Within ML-r²SCAN, ZrCoBC in P4/nmm is found to have a ρλ of 22.0 ×10⁻¹⁶ Ω m².
NiRhAg in P4/nmm was studied in ML-r²SCAN, where its ρλ equals 9.1 ×10⁻¹⁶ Ω m².
Within ML-r²SCAN, AgZn$_4$Ga$_4$ in I4/mmm is found to have a ρλ of 7.7 ×10⁻¹⁶ Ω m².
Within ML-r²SCAN, Cu$_2$ZnPd in Fm-3m is found to have a ρλ of 8.8 ×10⁻¹⁶ Ω m².
NiMn$_2$ in Cmcm was studied in ML-r²SCAN, where its ρλ equals 16.1 ×10⁻¹⁶ Ω m².
Sc2Zn3Ga4Si in P4/mmm was studied in ML-r²SCAN, where its ρλ equals 15.7 ×10⁻¹⁶ Ω m².
Within ML-r²SCAN, Ti2O9Ag in P4/mmm is found to have a ρλ of 49.3 ×10⁻¹⁶ Ω m².
Within ML-r²SCAN, Ga$_5$NiTi$_6$ in Immm is found to have a ρλ of 18.9 ×10⁻¹⁶ Ω m².